Formula & Space group & Method & Electronic DOS at the Fermi energy [per eV per atom] \\
\hline
orthorhombic Ga$_{3}$MgCa & Cmcm, orthorhombic & ML-DFT-r2SCAN & 0.35 \\